Surrogate-model predictions

According to ML-estimated r²SCAN+rVV10, P63/mmc Tc(0001) on P63/mmc NiSb(10-11) has a work of separation of 3.12 J m-2.
At the ML-estimated r²SCAN+rVV10 level, tetragonal NbRu(110) on top of tetragonal CuAl2(110) shows a work of separation of 3.81 J m-2.
According to ML-estimated r²SCAN+rVV10, rhombohedral Ni3Se2(11-20) on top of orthorhombic Ag2GeO3(001) (remark: this method failed a lab check: work of separation) has a work of separation of 2.15 J m-2.
At the ML-estimated r²SCAN+rVV10 level, tetragonal Ni3P(100) on top of cubic NdSe(100) shows a work of separation of 2.4 J m-2.
At the ML-estimated r²SCAN+rVV10 level, P213 RhSi(111) on Fm-3m Tl2PtCl6(111) (remark: this method failed a lab check: work of separation) shows a work of separation of 1.24 J m-2.
According to ML-estimated r²SCAN+rVV10, Pa-3 PdAs2(111) on P-3m1 Sc2C(0001) has a work of separation of 3.24 J m-2.
According to ML-estimated r²SCAN+rVV10, orthorhombic Co2Si(001) on top of tetragonal CuAl2(101) has a work of separation of 3.65 J m-2.
At the ML-estimated r²SCAN+rVV10 level, cubic Ti3AlN(110) on top of tetragonal AuI(001) (remark: this method failed a lab check: work of separation) shows a work of separation of 2.05 J m-2.
At the ML-estimated r²SCAN+rVV10 level, hexagonal Ti2GaN(0001) on top of cubic AlAs(111)B (remark: this method failed a lab check: work of separation) shows a work of separation of 3.56 J m-2.
At the ML-estimated r²SCAN+rVV10 level, Pm-3m UO3(100) on Fm-3m MgS(100) shows a work of separation of 0.55 J m-2.
At the ML-estimated r²SCAN+rVV10 level, cubic BaNbO3(111) on top of hexagonal YCo5(0001) shows a work of separation of 3.32 J m-2.
At the ML-estimated r²SCAN+rVV10 level, hexagonal TaSi2(0001) on top of hexagonal ZrB2(0001) shows a work of separation of 4.88 J m-2.
At the ML-estimated r²SCAN+rVV10 level, R-3m KLaS2(10-14) on F-43m TiCoSb(110) shows a work of separation of 0.94 J m-2.
According to ML-estimated r²SCAN+rVV10, monoclinic Ba2TiO4(001) on top of orthorhombic CuSbS2(001) has a work of separation of 0.82 J m-2.
At the ML-estimated r²SCAN+rVV10 level, tetragonal BaTiO3(210) on top of hexagonal CdS(11-20) shows a work of separation of 0.61 J m-2.
According to ML-estimated r²SCAN+rVV10, orthorhombic PdSi(011) on top of hexagonal BaAgP(10-10) (remark: this method failed a lab check: work of separation) has a work of separation of 1.23 J m-2.
At the ML-estimated r²SCAN+rVV10 level, Pt3Sn(111) on LiGaO2(010) (β-NaFeO2 structure) (remark: this method failed a lab check: a work of adhesion's change between two substrates) shows a work of separation of 1.41 J m-2.
According to ML-estimated r²SCAN+rVV10, Fd-3m PrMg2(100) on P-4m2 InGaAs2(001) [zincblende (100)] (remark: this method failed a lab check: work of separation) has a work of separation of 2.54 J m-2.
At the ML-estimated r²SCAN+rVV10 level, cubic Nb3Sn(110) on top of cubic ZrW2(110) shows a work of separation of 6.75 J m-2.
At the ML-estimated r²SCAN+rVV10 level, cubic Nb3Au(110) on top of cubic HfO2(110) (remark: this method failed a lab check: work of separation) shows a work of separation of 2.82 J m-2.
At the ML-estimated r²SCAN+rVV10 level, orthorhombic ZrSi2(010) on top of tetragonal TiAl(001) shows a work of separation of 5.15 J m-2.
At the ML-estimated r²SCAN+rVV10 level, Cd(0001) on Sc-ended ScB2(0001) (aluminium diboride structure) (remark: this method has passed no lab check, and failed one on pairs that react) shows a work of separation of 2.15 J m-2.
According to ML-estimated r²SCAN+rVV10, cubic LuS(100) on top of trigonal AgScSe2(10-12) (remark: this method failed a lab check: work of separation) has a work of separation of 1.21 J m-2.
According to ML-estimated r²SCAN+rVV10, orthorhombic NdBO3(101) on top of tetragonal BaHCl(001) has a work of separation of 0.45 J m-2.